props['InSe3']['ML-estimated heat of formation'] = '-0.44 eV/atom'
props['Sm3Rh3Pb7 intermetallic']['ML-estimated heat of formation'] = '-0.60 eV/atom'
props['LaZnB5PbO12']['ML-estimated heat of formation'] = '-2.6 eV/atom'
props['Na3LuO3 (sodium lutetium oxide)']['ML-estimated heat of formation'] = '-2.4 eV/atom'
props['TeSb']['ML-estimated heat of formation'] = '-0.12 eV/atom'
props['La2Ge']['ML-estimated heat of formation'] = '-0.72 eV/atom'